Tl5TcBIr4Au2(010) slab (Imm2, no. 44) / ML-RPBE / adsorption energy of O by RPBE 1.91 eV
Mn3Co10Sn12Pd9Pt2(0001) slab (P63mc, no. 186) / an ML model of the study of adsorption in HSE06+D4 (starting from r2SCAN's structures) / adsorption energy of OH by HSE06+D4 0.04 eV
scandium tantalum carbide (ScTa3C3) (P21/m, no. 11), (001) slab / ML-r2SCAN / adsorption energy of O by r2SCAN -2.44 eV
gold indium molybdenum sulfide (AuInMoS4) (P1, no. 1), (101) slab / ML-r2SCAN / adsorption energy of H by r2SCAN -0.07 eV
RaPSe2F(001) slab (P-1, no. 2) / ML-RPBE / adsorption energy of OH by RPBE 0.87 eV
intermetallic ZnIn(010) slab (C2/m, no. 12) / an ML model of the study of adsorption in HSE06 (starting from r2SCAN's structures) / adsorption energy of S by HSE06 -0.68 eV
niobium technetium carbide (Nb15TcC16) (Im-3m, no. 229), (411) slab / an ML model of the study of adsorption in HSE06 (starting from r2SCAN's structures) / adsorption energy of H by HSE06 -0.27 eV
Hf2Al3In3Te9S4(001) slab (Cc, no. 9) / ML-r2SCAN / adsorption energy of NH3 by r2SCAN -1.25 eV
intermetallic YPt4In4(0001) slab (P63/mmc, no. 194) / ML-RPBE / adsorption energy of C by RPBE 4.18 eV
strontium iron silver phosphide (SrFeAgP) (P4/nmm, no. 129), (001) slab / ML-r2SCAN / adsorption energy of OOH by r2SCAN 1.75 eV
TlTi4Se4S4(001) slab (Cm, no. 8) / an ML model of the study of adsorption in HSE06 (starting from r2SCAN's structures) / adsorption energy of O by HSE06 1.96 eV
yttrium scandium oxide (YScO3) (P63/mmc, no. 194), (11-20) slab / ML-RPBE / adsorption energy of O by RPBE 1.75 eV
intermetallic Co3Au2Ga4Al(111) slab (P4/mmm, no. 123) / ML-RPBE / adsorption energy of OH by RPBE -0.39 eV
aluminum titanium tin carbide (AlTi2SnC2) (P63/mmc, no. 194), (0001) slab / ML-RPBE / adsorption energy of CO by RPBE -1.46 eV
intermetallic Rh3PtBe3(001) slab (I4mm, no. 107) / ML-RPBE / adsorption energy of N by RPBE -0.51 eV
Pd2ZnAl (Fm-3m), (110) surface / ML-RPBE / adsorption energy of O by RPBE 0.14 eV